Learned estimates of DFT results for real and hypothetical materials (not simulated directly)

We ran ML-hybrid DFT (HSE06) on an AlSrH5(113) slab (Pnma) (from the bulk band edges) and found that its ionization potential (IP) is 5.96 eV. When a-Hf0.6Y0.4O1.8 deposited on GaP is calculated with ML-r²SCAN with hybrid band edges (remark: a learned potential made the glass; this method failed a lab check), the conduction band lineup (insulator measured from the semiconductor) is 1.45 eV. When cubic BaF2(110) grown on hexagonal PtSn(10-11), lattice match 4 is calculated with ML-r²SCAN+rVV10 (remark: this method failed a lab check), the ideal work of separation is 0.65 J m⁻². We ran ML-DFT (r2SCAN) on MgSc2Sb2MoO12 (R-3) and found that its r2SCAN-BTE orientationally averaged lattice thermal conductivity at room temperature in the isotopically pure limit is 6.9 W/m-K. When zircon-type ScPO4(100) with an Au(111) overlayer is calculated with ML-r²SCAN+rVV10 with HSE06 band edges, the electron Schottky barrier is 2.59 eV. When N replacing O (N_O) in V2SnO7 (Imm2) is calculated with ML-hybrid DFT (HSE06) (remark: further charges may be stable), the (+/0) defect level above the top of the valence band is 1.05 eV. When Mn3OF5 (C2/m) (300 K) is calculated with ML-r²SCAN+U, the isotopically pure lattice thermal conductivity is 4.7 W/m-K. We ran ML-r²SCAN+rVV10 on CuAl2-type Ta2Si(101) with a Pd(001) overlayer (remark: this method failed a lab check) and found that its ideal work of separation is 5.02 J m⁻². We ran ML-DFT (r2SCAN) on Sc3Rh4Si4 (Immm) and found that its room-temperature resistivity is 52 μΩ-cm. When amorphous cobalt-iron-niobium (46 at.% Co, 45 at.% Fe and 9 at.% Nb) is calculated with ML-DFT (r2SCAN) (remark: a learned potential made the glass; the modulus is about 15% above a fully relaxed glass's), the E-modulus is 157 GPa. When a film of tetragonal LiOH(001) on orthorhombic RuAs2(010) is calculated with ML-r²SCAN+rVV10 with HSE06 band edges, the valence band lineup (film measured from the substrate) is -0.82 eV. When a Ca3Co4Se5(010) slab (Pca2_1) is calculated with an ML model of the study of adsorption in HSE06+D4 (starting from r²SCAN's structures), the E_ads(N) from HSE06+D4 is 1.22 eV. We ran an ML model of a dielectric-dependent hybrid + SOC on Sr0.5Pb0.5Sn0.5Ti0.5O3/SrSnO3 on SrTiO3(001) (remark: this method failed a lab check) and found that its conduction band lineup (second layer measured from the first layer) is -0.58 eV. When LuRbS2 (R-3m) (300 K) is calculated with ML-r²SCAN+rVV10, the isotopically pure lattice thermal conductivity is 5.0 W/m-K. When Ca2ZrO4 (Fddd) is calculated with ML-DFT (r2SCAN), the conduction-band effective mass is 0.58 mₑ. We ran ML-r²SCAN+rVV10 on non-crystalline (Si0.9Hf0.1)O2 (remark: a learned potential made the glass) and found that its dens. is 2.76 g/cm³. When Mg2SrBa5Si4O16 (P2) is calculated with ML-DFT (r2SCAN), the predicted Eg is 5.41 eV. When a film of orthorhombic CaB2O4(101) on cubic BAs(110) is calculated with ML-r²SCAN+rVV10 with HSE06 band edges, the valence band lineup (film measured from the substrate) is -4.00 eV. We ran ML-r²SCAN+U on the (0001) surface of NbBi(BO3)2 (R-3) (from the bulk band edges) and found that its ionization potential (IP) is 3.69 eV. We ran ML-hybrid DFT (HSE06) on arsenic trifluoride (Cmcm) and found that its predicted Eg is 6.77 eV. When the a-HfO2–Sc3Mg interface is calculated with ML-DFT (r2SCAN) (remark: a learned potential made the glass; this method failed a lab check), the metal gate effective work function is 3.32 eV. We ran ML-hybrid DFT (HSE06) on Ge4SiO4Te2Se4 (I-4) and found that its predicted Eg is 2.70 eV. When Mg replacing Er (Mg_Er) in Fe3V6ErLiSe14 (P-1) is calculated with ML-r²SCAN with HSE06 band edges (remark: further charges may be stable; 4f levels left out), the (0/-) defect level above the top of the valence band is 0.16 eV. We ran ML-r²SCAN+rVV10 on an IrAgS2(01-18) slab (R-3m) and found that its surface energy γ is 0.99 J m⁻².